# Machine-learning estimates for possibly hypothetical materials (not first-principles results)

With ML-r²SCAN+rVV10, we obtain for the (11-3) surface of Sr3B4Sb3TeIN5 (P21/c) (from the bulk band edges) a VBM depth below vacuum of 4.07 eV. Calculations on a (100)-oriented LaBO2Te surface (Cmc21, no. 36) (from the bulk band edges) with ML-HSE06 yield a VBM depth below vacuum of 4.61 eV. Calculations on a (010)-oriented NaGaI4 surface (Cmcm, no. 63) (from the bulk band edges) with ML-r²SCAN yield a VBM depth below vacuum of 6.60 eV. With ML-HSE06, we obtain for a (100)-oriented Ca2CdBiP surface (Fddd, no. 70) (from the bulk band edges) a VBM depth below vacuum of 3.76 eV. Calculations on the (10-11) surface of Sr2TeO (R-3m) (from the bulk band edges) with ML-HSE06 yield a VBM depth below vacuum of 4.72 eV. Calculations on a (10-10)-oriented LiSbTeO6 surface (P-31c, no. 163) (from the bulk band edges) with ML-r²SCAN yield a VBM depth below vacuum of 8.32 eV. Calculations on a (111)-oriented trirutile-type lithium hexafluorogermanate surface (from the bulk band edges) with ML-HSE06 yield a VBM depth below vacuum of 11.21 eV. Calculations on the (001) surface of YTi3N5 (P-1) (from the bulk band edges) with ML-r²SCAN+rVV10 yield a VBM depth below vacuum of 3.50 eV. With ML-HSE06, we obtain for a (130)-oriented SrLaNaTe2S surface (Cmcm, no. 63) (from the bulk band edges) a VBM depth below vacuum of 4.82 eV. With ML-HSE06, we obtain for a (110)-oriented NaHoTi2O6 surface (Pmn21, no. 31) (from the bulk band edges) (remark: 4f levels left out) a VBM depth below vacuum of 7.33 eV. With ML-HSE06, we obtain for a (001)-oriented orthorhombic indium vanadate surface (from the bulk band edges) a VBM depth below vacuum of 7.89 eV. With ML-r²SCAN, we obtain for a (011)-oriented Hf3SnO8 surface (P2, no. 3) (from the bulk band edges) a VBM depth below vacuum of 7.00 eV. Calculations on a (10-10)-oriented Rb2TcF6 surface (P-3m1, no. 164) (from the bulk band edges) with ML-HSE06 yield a VBM depth below vacuum of 6.36 eV. With ML-HSE06, we obtain for a (001)-oriented Sr3B2Te6 surface (C2/c, no. 15) (from the bulk band edges) a VBM depth below vacuum of 4.93 eV. Calculations on the (01-15) surface of CuCSO3F3 (R-3) (from the bulk band edges) with ML-r²SCAN+rVV10 yield a VBM depth below vacuum of 6.00 eV. Calculations on a (100)-oriented Sr3Sn2S7 surface (Cmc21, no. 36) (from the bulk band edges) with ML-r²SCAN yield a VBM depth below vacuum of 4.99 eV.